| Formula | Symmetry | Case | Functional | Remark | Transition level above valence band (+1/0) [eV] |
|---|---|---|---|---|---|
| ReTe2 (rhenium ditelluride) | P63/mmc, No. 194 | Te on the Re site (Te_Re) | ML-DD-RSH-CAM | further charges may be stable | 0.3 |
| CaB2S4 | Pbcn | B vacancy | ML-HSE06 | further charges may be stable | 1.2 |
| CaSe (calcium selenide) | Fm-3m, No. 225 | substitutional S on the Se site (S_Se) | ML-HSE06 | further charges may be stable | 0.0 |
| MgBi2O4 | P1, No. 1 | substitutional Al on the Mg site (Al_Mg) | ML-r²SCAN with HSE06 band edges | further charges may be stable | 3.0 |
| Li3AlN2 | P21/c | N vacancy | ML-r²SCAN with HSE06 band edges | further charges may be stable | 3.7 |
| AgCu2SbS4 | I-42m, No. 121 | substitutional Te on the Sb site (Te_Sb) | ML-r²SCAN with HSE06 band edges | further charges may be stable | 0.6 |
| MgIn2SnAs4 | I-42m, No. 121 | substitutional Sb on the Sn site (Sb_Sn) | ML-r²SCAN+rVV10 with HSE06 band edges | further charges may be stable | 0.9 |
| Ag2CdGeTe3Se | Cm, No. 8 | substitutional Pr on the Cd site (Pr_Cd) | ML-r²SCAN+rVV10 with HSE06 band edges | further charges may be stable; 4f levels left out | 0.6 |
| RbCdCl3 (rubidium cadmium chloride) | Pnma, No. 62 | substitutional Tm on the Cd site (Tm_Cd) | ML-r²SCAN+rVV10 with HSE06 band edges | further charges may be stable; 4f levels left out | 4.2 |
| TcZnO3 | R3c, rhombohedral | technetium-on-zinc antisite | ML-r²SCAN with HSE06 band edges | further charges may be stable | 2.2 |
| BaLa2PtO5 | P4/mbm, No. 127 | substitutional Ag on the O site (Ag_O) | ML-DD-RSH-CAM | further charges may be stable | 2.7 |
| Ta2Ni3S8 | Pbam, No. 55 | substitutional Pm on the Ni site (Pm_Ni) | ML-r²SCAN with HSE06 band edges | further charges may be stable; 4f levels left out | 0.9 |